| formula | symmetry | method | remark | highest zone-center phonon frequency [cm⁻¹] |
|---|---|---|---|---|
| InSbO₃ | P-43m, #215 | ML-DFT-r2SCAN | without LO-TO splitting | 698 |
| YIn₅(BO₃)₆ | Cm, #8 | ML-r²SCANh | without LO-TO splitting | 1361 |
| YMg3Zr2Be2N7 | P-1 | ML-DFT-r2SCAN | without LO-TO splitting | 808 |
| Li₄Sr₄Sb₃As | P6₃/mmc, #194 | ML-r²SCANh | without LO-TO splitting | 394 |
| Pt4Hf3S14 | R-3 | ML-r²SCAN+rVV10 | without LO-TO splitting | 378 |
| Cs₂SiAs₂ | Ibam, #72 | ML-r²SCANh | without LO-TO splitting | 420 |
| ScHf₇Os₈ | Pm-3m, #221 | ML-DFT-r2SCAN | without LO-TO splitting | 232 |
| Hg₅TeSe₄ | R3m, #160 | ML-DFT-r2SCAN | without LO-TO splitting | 174 |
| La₃BeSbS₇ | P6₃, #173 | ML-DFT-r2SCAN | without LO-TO splitting | 489 |
| Mn₉Nb₁₀Si₅Pd₆ | P6₃/mmc, #194 | ML-DFT-r2SCAN | without LO-TO splitting | 394 |
| YSc₇Ni₄O₁₆ | Pban, #50 | ML-r²SCAN+U | without LO-TO splitting | 694 |
| Gd3NbO7 | P-43m | ML-DFT-HSE06 | without LO-TO splitting | 832 |
| Mg₃Al₁₄O₂₄ | P-3m1, #164 | ML-DFT-r2SCAN | without LO-TO splitting | 899 |
| Na₂Sr₂MgSi₄O₁₂ | Pna2₁, #33 | ML-DFT-r2SCAN | without LO-TO splitting | 1109 |
| K6MnSe4 | P63mc | ML-r²SCAN+rVV10 | without LO-TO splitting | 200 |
| CsKMg₄Tl₂Cl₆F₆ | Cc, #9 | ML-DFT-r2SCAN | without LO-TO splitting | 472 |
| Al₃Si₄Sb₃ | Pca2₁, #29 | ML-r²SCAN+rVV10 | without LO-TO splitting | 451 |
| CaAgScTe₃ | P2₁/m, #11 | ML-DFT-r2SCAN | without LO-TO splitting | 223 |
| CsMn(CO₃)₂ | P-1, #2 | ML-r²SCAN+U | without LO-TO splitting | 1495 |
| CuSi₅AgW₅ | Cmcm, #63 | ML-DFT-r2SCAN | without LO-TO splitting | 444 |
| Sr₃CdO₄ | I4/mmm, #139 | ML-DFT-r2SCAN | without LO-TO splitting | 377 |
| Na₈Li₄Te₃Se₅S₁₀ | I4/m, #87 | ML-DFT-r2SCAN | without LO-TO splitting | 409 |
| BaCr₂(As₂O₇)₂ | P-1, #2 | ML-r²SCAN+U | without LO-TO splitting | 952 |
| La2Ni3 | Cmce | ML-DFT-r2SCAN | without LO-TO splitting | 208 |
| Ag2HgGeTe3S | Cm | ML-r²SCAN+rVV10 | without LO-TO splitting | 348 |
| SnGe₇Te₈ | R3m, #160 | ML-DFT-HSE06 | without LO-TO splitting | 176 |
| BaSc₂F₈ | C2/m, #12 | ML-DFT-r2SCAN | without LO-TO splitting | 510 |
| Sr₂PdAl | R3m, #160 | ML-DFT-r2SCAN | without LO-TO splitting | 279 |
| Zn₂GaSn₃S₈ | R-3m, #166 | ML-DFT-r2SCAN | without LO-TO splitting | 319 |
| RbMgVO4 | Cmcm | ML-DFT-r2SCAN | without LO-TO splitting | 921 |
| WCdSeS₃ | P3m1, #156 | ML-r²SCAN+rVV10 | without LO-TO splitting | 434 |
| ZnIn2Se4 | Fd-3m | ML-DFT-r2SCAN | without LO-TO splitting | 226 |